Surrogate-model predictions

Formula  Theory  W_sep [J/m2]
C2/m Nb6C5(110) on R-3m Pt2Te3(0001)  ML-r2SCAN+rVV10  1.62
orthorhombic ZrGe2 (001)/cubic PtSn2 (110)  ML-r2SCAN+rVV10  1.47